Estimated by a model fitted to DFT

formula; system; theory; remark; transition level above valence band (+4/+3) [eV]
monoclinic ZrO2; interstitial Cr next to interstitial Li; ML-HSE06; shallow levels aren't counted; 1.73